Surrogate-model predictions

[ML-hybrid DFT (HSE06)] zinc-blende SiGe, nickel–lithium complex (Ni_{Si}–Li_{i}), chemically ordered alloy: binding energy of the complex (isolated defects minus complex) for (Ni_{Si}-Li_{i})^+ formed from Ni_{Si}^0 + Li_{i}^+ = 0.28 eV
[ML-estimated hybrid DFT (HSE06)] monoclinic zirconia, arsenic–cadmium complex (As_{Zr}–Cd_{Zr}) (remark: shallow levels aren't counted): acceptor ionization energy (0/−) = 1.1 eV
[ML-hybrid DFT (HSE06)] MgO [Fm-3m], Li on Mg's site next to Sn on Mg's site (remark: shallow levels aren't counted): (+/−) level's depth below the conduction band minimum = 1.59 eV
[surrogate hybrid DFT (HSE06)] α-alumina [R-3c], lanthanum–nickel complex (La_{Al}–Ni_{Al}): binding energy of the complex (isolated defects minus complex) for (La_{Al}-Ni_{Al})^- formed from La_{Al}^0 + Ni_{Al}^- = 0.24 eV